Estimated by a model fitted to DFT

R-3m Ba3Nb2O8(01-12) on Pm-3m BaSnO3(110) | surrogate r2SCAN+rVV10 | ideal work of separation (W$_{sep}$): 1.44 J m-2
Pnma dicalcium silicide (011) grown on Fm-3m cesium zirconium chloride (110) | surrogate r2SCAN+rVV10 | ideal work of separation (W$_{sep}$): 0.65 J m-2